| Compound | Space group | Method | Estimated energy band gap [eV] |
|---|---|---|---|
| lithium borofluoride (LiBF₄) | I4̄, No. 82 | ML-HSE06 | 10.55 |
| NaZnAlF6 | P-31c | ML-HSE06 | 8.21 |
| C₆F₈CdCl₂N₂ | P2₁/m, No. 11 | ML-HSE06 | 5.00 |
| Y₂Co₂B₂CN | P4mm, No. 99 | ML-HSE06 | 0.00 |